Read every value below as a machine-learned estimate of what the stated method would give, not as a calculation or measurement. Some random noise has been added.

Based on ML-r2SCAN+rVV10, the relaxed adhesion energy (work per area to split the interface, minimized over which surface keeps the impurity) for the In(101)/Ti5Si3(10-10) junction incorporating 1.2e15 boron atoms per square centimetre (remark: this method has passed no lab check, and failed one on pairs that react) is estimated at 1.3 J/m^2.
The ML-r2SCAN functional places the relaxed work of separation (cost per unit area of detaching the film, with the impurity on the more favourable face) for the Ru(0001)/baddeleyite-structured ZrO2(-111) junction incorporating a sheet density of 4.5e14 chromium atoms per cm² (remark: not checked against measurements) at 1.29 J/m^2.
Density functional theory with ML-r2SCAN+rVV10 puts the relaxed separation energy per unit area for baddeleyite-structured HfO2(-111) covered first with a sheet density of 1.1e15 silicon atoms per cm² and then with Pd(001) (remark: this method failed a lab check: a work of adhesion's change between two substrates) at about 1.6 J/m^2.
Checked the ML-r2SCAN work of separation (relaxed separated slabs minus the joined interface, per unit area, with the impurity on its preferred side) for an overlayer of Au(001) on TaC(001) with sulfur at 0.33 monolayer coverage at the buried interface (remark: not checked against measurements) and got 0.57 J/m^2.
The ML-r2SCAN+rVV10 functional places the impurity-modified work of separation for corundum-structured Ga2O3(11-20) covered first with 6.5e14 boron atoms per square centimetre and then with Rh(001) (remark: this method failed a lab check: a work of adhesion's change between two substrates) at 1.9 J/m^2.
Here the work of separation after relaxation for an interface holding 1/2 ML of oxygen between Cu(111) and N-terminated tungsten carbide-structured TaN(10-12) (remark: this method has passed no lab check, and failed one on pairs that react) is given by ML-r2SCAN+rVV10 as about 0.6 J/m^2.
The work of adhesion (energy per area to part the interface into relaxed surfaces, leaving the impurity where the energy is lower) that ML-r2SCAN assigns to an overlayer of Pt(001) on O-terminated PdCoO2(0001) with sulfur at 0.91 monolayer coverage at the buried interface (remark: not checked against measurements) is 0.06 J/m^2.
In the ML-r2SCAN+rVV10 description of an overlayer of Pd(001) on tetragonal zirconia-structured ZrO2(101) with a sheet density of 5.5e14 silicon atoms per cm² at the buried interface (remark: this method failed a lab check: a work of adhesion's change between two substrates), the relaxed adhesion energy (work per area to split the interface, minimized over which surface keeps the impurity) is about 0.8 J/m^2.
Question: For the Cd(0001)/V-terminated SrVO3(001) junction incorporating carbon at 0.39 monolayer coverage (remark: not checked against measurements), what is the relaxed adhesion energy (work per area to split the interface, minimized over which surface keeps the impurity) in ML-r2SCAN? Answer: 0.1 J/m^2.
When a layer of Ni(111) on a substrate of LaInO3(100) with 11.7 atoms of carbon per square nanometre sandwiched between them (remark: not checked against measurements) is treated with ML-r2SCAN, the relaxed separation work is about 0.6 J/m^2.
Evaluating the impurity-modified work of separation for the Al3Sc(111)/WSi2(001) stack with boron at a coverage of 1/3 ML between the layers (remark: not checked against measurements) with ML-r2SCAN gives 2.06 J/m^2.
At the ML-r2SCAN+rVV10 level, the interfacial work of separation (both surfaces relaxed, impurity retained by the one that binds it more strongly) for an overlayer of Bi(0001) on YVO4(100) with a sheet density of 8.2e14 boron atoms per cm² at the buried interface (remark: this method failed a lab check: a work of adhesion's change between two substrates) is about 0.38 J/m^2.
We report the ML-r2SCAN+rVV10 relaxed separation work (lower of the values for leaving the impurity on the film or on the substrate) for TiN(001) on Ti-terminated Ti3AlC2(0001) with an amount of boron equivalent to 0.09 ML between them (remark: this method has passed no lab check, and failed one on pairs that react) as 3.1 J/m^2.
For C-terminated W2C(110) covered first with a sheet density of 7.5e14 sulfur atoms per cm² and then with Sb(0001) (remark: not checked against measurements), we find the ML-r2SCAN relaxed film-substrate work of separation to be 0.11 J/m^2.
